Compound	Functional	Remark	Static relative permittivity
amorphous Ta53Zr30As17 oxide	ML-r²SCAN	a learned potential made the glass	17.4
melt-quenched amorphous Si23.3Sr12.5B7.3O30.1N26.7	ML-r²SCAN	a learned potential made the glass	8.9
melt-quenched amorphous germanium-selenium-sulfur (23 at.% Ge, 57 at.% Se and 20 at.% S)	ML-r²SCAN	a learned potential made the glass	6.91
melt-quenched amorphous silicon-arsenic-tellurium (25 at.% Si, 28 at.% As and 47 at.% Te)	ML-r²SCAN	a learned potential made the glass	13.8
melt-quenched amorphous Si34B3.4O42N20.7	ML-r²SCAN	a learned potential made the glass	5.04
melt-quenched amorphous In36.7Ta2.3O60.9	ML-r²SCAN	a learned potential made the glass	17.0
amorphous Al89N11 oxynitride with 24% N	ML-r²SCAN	a learned potential made the glass	9.4
melt-quenched amorphous lanthanum-hafnium-carbon-nitrogen (28 at.% La, 24 at.% Hf, 27 at.% C and 21 at.% N, mass density 2.525 g cm⁻³)	ML-r²SCAN	a learned potential made the glass	18.0
amorphous As36Sb22In22S20	ML-r²SCAN	a learned potential made the glass	28.2
melt-quenched amorphous Bi19Hf9.9Ti7.7O63.5	ML-r²SCAN	a learned potential made the glass	25.4
melt-quenched amorphous W21.4Nb4.1O74.5	ML-r²SCAN	a learned potential made the glass	13.1
a-Si0.38Nb0.33Ti0.29O2.17	ML-r²SCAN	a learned potential made the glass	12.4